Estimates, from a fitted model

Each compound, then its ML-estimated E_g [eV]
Y(InS2)3 is 1.3
LiSb(PSe3)2 is 1.7
As3Ru is 0.47
Cs2NaGaCl6 is 5.3
AgBiOTe is 0.54
CsSb(SeO4)2 is 4.0
CsCuI3 is 1.5
Ga2Ge2Te3S2 is 1.2
Al2SiTe3 is 1.9
InP0.9Sb0.1 is 1.1
K6AlN3 is 1.2
Al0.28In0.04Ga0.68N0.94P0.06 is 3.5
K2ZrSe3 is 1.9
Sr3Nb2NiO9 is 3.3
TbInP2O8 is 5.1
Sr8.007Ge2.043Bi7.949Se23.52S0.48 is 0.74
Sr2CaSi2O7 is 6.9
Ga0.11In0.89P is 1.5
Cu0.05Ag0.95SbS2 is 1.7
In0.1Lu1.9Si2O7 is 6.9
europium(II) molybdate (EuMoO4) is 2.4
Y2MnSe4 is 2.1
BiSnAl0.8Nd0.2S4 is 1.5
K2SnS4I2 is 2.1
ZnTe2S3 is 1.6
Al4Ni4PdO12 is 2.7
Pd0.75Zn0.25SeO3 is 2.4
Cu0.192Ag0.128Bi2Se3 is 0.67
FeAsO is 0.46
Cs2Zn6Se7 is 2.8
RbGeTaS5 (#2) is 1.8
MgAl2Te2O2 is 3.0